Estimates, from a fitted model

Columns: ML-estimated thermal conductivity [W/(m K)]; ML-estimated formation enthalpy [eV/atom]; ML-estimated bulk modulus B [GPa]
Li3AgTe2: 1.3 -0.9 32.2
TbK2AgBr6: 0.40 -1.8 19.2
Sb1.99Ni0.01S3: 1.2 -0.28 27.2
Fe4Cl6O: 1.7 -1.2 30.8
Li3VS4: 3.2 -1.2 23.3
Na2ZrSeO6: 2.9 -2.2 112
In4Si3O12: 5.9 -2.5 163
O4Hf3: 7.5 -3.2 198
Ga3AsSe3: 2.4 -0.70 46.1
Fe2GeO5: 6.9 -1.8 157
Cl3RbZn: 0.72 -1.8 15.6
MgNiS2: 4.6 -1.0 71
Cu0.88Ag0.095Cs0.005InTe2: 2.5 -0.33 40.9
Ti0.1Zr0.9C0.87: 25 -1.1 214
K0.03Cs0.97Ag5Te3: 0.17 -0.35 32.2
Nb4Cu8Sn5O20: 1.4 -1.7 77
Ba6InGa3Ag4S14: 0.67 -1.4 51
Tm0.1Ga0.9Sb: 5.3 -0.27 59
AgBiO2 (Pnma): 1.5 -0.8 58
CaIn2Se4: 1.2 -1.1 36.7
KTmO2: 5.5 -3.1 88
Ag7AsO6: 1.0 -0.53 79
ZrCoAs: 7.8 -0.9 166
V2PdO6: 7.4 -1.9 69
NaH0.6F0.4: 4.5 -1.4 30.2
Zn0.78Cd0.22Te: 3.4 -0.57 47.4
SrCr3SiAg5Se10: 0.39 -0.62 53
NaRb3Sb3F19: 1.3 -2.7 14.2
Lu12Ni5Pb: 4.9 -0.43 66
Zr1.12Ir0.784Co0.196Sb0.9: 6.4 -1.0 153
europium disilicate (Eu2Si2O7): 5.0 -3.4 129
Sr3.4Ce0.6Bi3 (I-43d, no. 220): 0.77 -1.0 36.6